Learned estimates of DFT results for materials that may not exist (not calculations).

Calculations on InAs0.375P0.625/In0.4375Al0.5625As, (110) orientation, at the in-plane lattice constant of GaSb with ML-HSE06 + spin-orbit coupling (remark: this method failed a lab check) yield a hole barrier from the first layer into the second of -0.03 eV. Calculations on Si0.34375Ge0.65625/Al0.5Ga0.5As, (110) orientation, at the in-plane lattice constant of Si0.5625Ge0.4375 with ML-HSE06 + spin-orbit coupling (remark: this method failed a lab check) yield a hole barrier from the first layer into the second of 0.54 eV. With ML-HSE06 + spin-orbit coupling, we obtain for In0.25Ga0.75As0.1875Sb0.8125/Zn0.9375Mg0.0625Se, (001) orientation, at the in-plane lattice constant of GaAs (remark: this method failed a lab check) a hole barrier from the first layer into the second of 2.01 eV. With ML-HSE06 + spin-orbit coupling, we obtain for Ge0.9375Sn0.0625/Si0.65625Ge0.34375, (001) orientation, at the in-plane lattice constant of Si0.71875Ge0.1875Sn0.09375 (remark: this method failed a lab check) a hole barrier from the first layer into the second of 0.68 eV.